At the ML-r²SCAN+rVV10 level, a-Ti₀.₅₆Ta₀.₃₉Sc₀.₀₅O₂.₁₇ (remark: a learned potential made the glass) shows an elastic modulus (E) of 106 GPa.
At the ML-HSE06 + SOC level, the junction between ZnCdSe (Zn fraction 0.4375) and Al₀.₆₈₇₅Ga₀.₃₁₂₅As₀.₅P₀.₅, coherently strained to (001)-oriented InP (remark: this method failed a lab check) shows a valence band offset ΔE_v (positive if lower in the second layer) of -0.55 eV.
At the ML-DFT-r2SCAN level, a (001) slab of Ta₆Cl [No. 12] shows a vacuum work function of 4.03 eV.
At the ML-r²SCAN+U level, Mg2Te3O8 [R3m] shows a bulk modulus B of 56 GPa.